Rough figures, taken from calculations and perturbed at random

cubic In2O3, complex of a vacancy on the O sublattice and the Sn_In substitutional defect at nearest-neighbour separation by approximate HSE06 → energy of the +3/+1 transition below the conduction band bottom 0.35 eV
sapphire (Al2O3), Ti_Al-H_i complex by approximate HSE06 → distance of the +2/+1 level below the conduction band 4.48 eV